Estimates, from a fitted model

Columns: ML-estimated lattice thermal conductivity [W m⁻¹ K⁻¹]; ML-estimated atomic volume Ω [Å³]; ML-estimated θ_D [K]; ML-estimated heat of formation [eV/atom]
Sr0.705Ca0.235Fe4Sb12.08, 1.56 22.7 289 -0.19
Gd₂Mn₃Ni₉P₇, 4.27 12.98 397 -0.83
NbFeAs, 17.5 14.31 415 -0.52
Nb0.8Co0.75Ni0.25Sb, 3.29 17.79 343 -0.36
Sr₀.₉₆Ta₀.₀₈Fe₃.₉₂Sb₁₁.₉₄, 1.65 22.7 290 -0.20
LuAsRh, 3.00 17.72 239 -1.15
Ho₃BS₆, 1.52 20.5 290 -1.88
NdTbTe, 3.66 29.8 195 -1.20
La₀.₈₉Ru₄Sb₃.₆₀₆P₈.₄₁₄, 5.4 17.58 442 -0.56
MnTa₃S₆, 6.9 18.11 286 -1.21
R3̄ InSiSe₃, 2.04 25.1 201 -0.58
Cu₀.₀₀₉₄Co₀.₀₀₀₆Bi₂O₃, 0.82 16.60 228 -1.21
RbYb2Sb2, 1.59 34.0 147 -0.99
Ba₀.₉₁₀₈Pr₀.₀₀₉₂Sb₁₂.₀₄Ru₄, 2.12 23.9 266 -0.34
Fm3̄m AlVMg₂, 9.1 17.70 458 -0.04
HfAgSb2, 2.20 22.5 233 -0.41